Estimates, from a fitted model

For each compound: ML-estimated high-frequency dielectric constant; ML-estimated bandgap [eV]
I₉Rb₃Sm₂ | 3.63 3.2
Mg₀.₉₈Fe₀.₀₂O | 2.97 5.5
Na₂Ce₂TaTl₃S₈ | 5.8 1.8
Cl₄Cs₂Eu | 2.46 3.2
NiFe4N12 | 8.7 1.4
FeCrF6 | 2.63 3.1
Si(Sc3O5)4 | 3.92 6.0
As₀.₀₆Sb₀.₉₄F₅ | 1.97 6.1
Cd₀.₈Sr₀.₂Cr₂O₄ | 4.56 2.6
GeZnSe₃ | 7.2 2.1
Ga₂CoSe₄ | 7.1 1.9
NaGePO₅ | 2.81 6.1
Mg0.85Fe0.15O | 3.25 3.6
YbScO₃ | 4.04 4.3
Ba₂Sr₂Sc₁₂O₂₂ | 4.11 5.3
As1.98P0.02O3 | 3.65 3.9